Within ML-r2SCAN with HSE06 band edges, an O interstitial (O_i) in bismuth oxide (R3m) (optimal growth conditions for forming the defect) (remark: further charges may be stable) is found to have a formation energy with Fermi level in mid gap of 0.94 eV.